{"compound": "HfS3", "space_group": "No. 63", "system": "P_S defect", "method": "ML-r²SCAN+rVV10 with HSE06 band edges", "remark": "further charges may be stable", "(+/0) donor level above the valence band [eV]": 0.72}